These calculated values have been blurred a little, so none is exact

With approximate HSE06, we obtain for Ti-site W with an adjacent Ti vacancy with charge -2 in TiO2 in I41/amd (anatase) a kinetic barrier to long-range diffusion (along [1 0 0]) of 2.97 eV. Calculations on Ge interstitial in the +4 charge state in SrTiO3 in I4/mcm (tetragonal) with approximate r2SCAN yield an activation energy for migration (in all three dimensions) of 1.15 eV. Calculations on Co on interstitial sites with charge +1 in ZrSiO4 in I41/amd (zircon-type, unpaired electrons: 2) with approximate HSE06 (remark: By the program's test, r2SCAN's top is a crossing of two electronic states, and not a smooth saddle) yield an energy barrier for diffusion (excluding formation) (along [0 0 1]) of 0.93 eV. Calculations on H(i)(-1) in HfZrO4 in Pc (ordered ferroelectric) with approximate HSE06 yield an energy barrier for diffusion (excluding formation) (along [0 0 1]) of 0.93 eV. With approximate r2SCAN, we obtain for the Cl interstitial, q = -1 in Cu2O (cuprite) (remark: The lowest form's or the saddle's largest moves, in the smaller cell and then in HSE06, add up to over 0.8 Å, so HSE06's value is less sure) a long-range migration barrier (in all three dimensions) of 0.17 eV. Calculations on In migration by the interstitial mechanism in GaSb in F-43m (zinc-blende, charge +1) with approximate r2SCAN yield an activation energy for migration (in all three dimensions) of 1 eV. Calculations on the +1 state of interstitial Co atoms in GaN (wurtzite, unpaired electrons: 2) with approximate r2SCAN yield a migration energy (within the (0 0 1) plane) of 0.7 eV. With approximate HSE06, we obtain for As_int in the +1 charge state in orthorhombic Si2N2O (remark: At the highest saddle the closed shell isn't the lowest electronic state; If the spin changes on the way, to 2 unpaired electrons, the barrier in r2SCAN could be as low as 0.53 eV; If the spin changes on the way, to 2 unpaired electrons, the barrier in HSE06 could be as low as 0.58 eV) a migration barrier (along [0 0 1]) of 0.73 eV. Calculations on the +2 state of the interstitial Mo atom in polar orthorhombic HfO2 with approximate r2SCAN (remark: If the spin changes on the way, to 2 unpaired electrons, the barrier in r2SCAN could be as low as 2.79 eV; If the spin changes on the way, to 2 unpaired electrons, the barrier in HSE06 could be as low as 2.98 eV) yield a migration enthalpy (along [1 0 0]) of 2.97 eV. Calculations on the +1 state of mobile interstitial K in InP in F-43m (zinc-blende) with approximate r2SCAN yield an energy barrier for diffusion (excluding formation) (in all three dimensions) of 1.26 eV. Calculations on Si_int [+2] in WSe2 (bulk 2H) with approximate r2SCAN yield a migration barrier (within the (0 0 1) plane) of 1.18 eV. Calculations on vacancy-mediated Ta_Co (V_Co partner) in hcp Co with approximate r2SCAN yield a long-range migration barrier (in all three dimensions) of 1.83 eV. Calculations on interstitially diffusing O carrying total charge 0 in Ge (diamond-cubic) with approximate r2SCAN (remark: At the highest saddle the closed shell isn't the lowest electronic state) yield an energy barrier for diffusion (excluding formation) (in all three dimensions) of 1.56 eV. With approximate r2SCAN, we obtain for interstitial Sn atoms [+2] in crystalline InGaZnO4, with Ga and Zn ordered in rows (remark: r2SCAN's barrier changed by -0.48 eV from the smaller supercell to the larger, so it may not be converged in the cell's size; In r2SCAN a form with the displaced host atom further from the guest, or the host further rearranged, lies up to 0.3 eV below the lowest compact form) a migration energy (along [0 1 0]) of 1.98 eV. With approximate r2SCAN, we obtain for H atom at an interstitial site carrying total charge +1 in ZnTe in F-43m (zinc-blende) a migration barrier (in all three dimensions) of 0.04 eV. With approximate r2SCAN, we obtain for Al_int carrying total charge +3 in GeO2 in P3121 (α-quartz) a migration enthalpy (along [0 0 1]) of 0 eV. Calculations on interstitial Ca carrying total charge +2 in wurtzite AlN with approximate HSE06 yield a migration barrier (within the (0 0 1) plane) of 0.53 eV. With approximate r2SCAN, we obtain for Mn_i, q = +2 in ZnS (zinc-blende, unpaired electrons: 5) a hopping barrier for long-range diffusion (in all three dimensions) of 0.33 eV. With approximate r2SCAN, we obtain for vacancy-mediated C_N (V_N partner) in the 0 charge state in Si3N4 (β-phase) (remark: In r2SCAN a form with the empty site further from the guest, or the host further rearranged, lies up to 0.4 eV below the lowest compact form; The program warned of excitonic_instability at the lowest form or on the highest hop, so an electronic state may not be the lowest; At the highest saddle the closed shell isn't the lowest electronic state) a hopping barrier for long-range diffusion (at least along [0 0 1]) of 5.39 eV. Calculations on H_int in bcc Mo with approximate r2SCAN yield a migration barrier (in all three dimensions) of 0.13 eV. With approximate r2SCAN, we obtain for palladium hopping via vacancies in TiSi2 in Fddd (C54, on Ti's site, paired with a vacancy of Ti) a migration barrier (in all three dimensions) of 4.19 eV. With approximate HSE06, we obtain for Hf migration by the interstitial mechanism in WS2 in P63/mmc (bulk 2H, charge 0) (remark: In r2SCAN a form with the displaced host atom further from the guest, or the host further rearranged, lies up to 0.2 eV below the lowest compact form; If the spin changes on the way, to 2 unpaired electrons, the barrier in r2SCAN could be as low as 0.64 eV; If the spin changes on the way, to 2 unpaired electrons, the barrier in HSE06 could be as low as 0.69 eV) an activation energy for migration (within the (0 0 1) plane) of 0.66 eV. Calculations on interstitial Ag carrying total charge 0 in YF3 in Pnma (orthorhombic, unpaired electrons: 1) with approximate r2SCAN yield a migration barrier (along [0 1 0]) of 0.7 eV. With approximate r2SCAN, we obtain for magnesium hopping via vacancies in Au in Fm-3m (fcc, on Au's site, paired with a vacancy of Au) a migration energy (in all three dimensions) of 0.94 eV.